# Neural-network predictions for known or invented materials

Calculations on the (0001) surface plane of LaMg8Al2Zn6 [R-3] with ML-r2SCAN yield a surface energy of 0.83 J/m2.

With ML-r2SCAN, we obtain for the (111) surface plane of Hf2Fe7 [Fmmm] a surface energy of 2.47 J/m2.

Calculations on the (10-13) surface plane of Ca3MgSnTe5 [P3m1] with ML-r2SCAN+rVV10 yield a surface energy of 0.53 J/m2.

Calculations on the (110) surface plane of InY7O12 [F-43m] with ML-r2SCAN yield a surface energy of 1.31 J/m2.

With ML-r2SCAN, we obtain for the (001) surface of Cs2NaLa3Ga9Au5 [Cm] a surface energy of 0.15 J/m2.

Calculations on the (001) surface of CoRh [Pmma] with ML-r2SCAN yield a surface energy of 2.16 J/m2.

Calculations on the (100) surface plane of As4S6 [P21/c] with ML-r2SCAN+rVV10 yield a surface energy of 0.20 J/m2.

Calculations on the (0001) surface plane of K2Ba3F8 [P-3m1] with ML-r2SCAN+rVV10 yield a surface energy of 0.30 J/m2.

Calculations on the (100) surface plane of ScN [Fm-3m] with ML-PBEsol yield a surface energy of 1.39 J/m2.

With ML-r2SCAN, we obtain for the (112) surface plane of CrNi6Zr [P4/mmm] a surface energy of 2.18 J/m2.

Calculations on the (10-14) surface of Li8Ba5MgSi4N12 [R3] with ML-r2SCAN yield a surface energy of 0.83 J/m2.

With ML-r2SCAN+rVV10, we obtain for the (010) surface plane of LuCuW2O8 [P2/c] a surface energy of 0.65 J/m2.